Estimated by a model fitted to DFT

Calculations on P63/mmc Pt2B(0001) on P6/mmm YCu5(0001) with ML-r²SCAN+rVV10 yield a work of interfacial separation of 4.4 J/m^2. Calculations on Im-3m Ir3Ge7(100) on P63/mmc SrAgP(10-10) with ML-r²SCAN+rVV10 (remark: this method failed a lab check: work of separation) yield a work of interfacial separation of 1.6 J/m^2. With ML-r²SCAN+rVV10, we obtain for P4/mmm TiAl(001) on I4/mcm Ir3Si(101) a work of interfacial separation of 6 J/m^2. Calculations on Ni₂Si (001) (Pnma)/SnNb₂O₆ (100) (C2/c) with ML-r²SCAN+rVV10 (remark: this method failed a lab check: work of separation) yield a work of interfacial separation of 1.2 J/m^2. With ML-r²SCAN+rVV10, we obtain for Re (101̄0) (P6₃/mmc)/SrGeTeO₆ (112̄0) (P312) (remark: this method failed a lab check: work of separation) a work of interfacial separation of 3.1 J/m^2. Calculations on P63mc GaN(10-10) on P4/mbm RbAlF4(001) with ML-r²SCAN+rVV10 yield a work of interfacial separation of 0.2 J/m^2. With ML-r²SCAN+rVV10, we obtain for I4/mcm Ta5Si3(110) on I4/mmm TiAl3(101) a work of interfacial separation of 4.5 J/m^2. With ML-r²SCAN+rVV10, we obtain for I4/m Nb5Se4(110) on Fm-3m Na2Te(110) (remark: this method failed a lab check: work of separation) a work of interfacial separation of 0.7 J/m^2.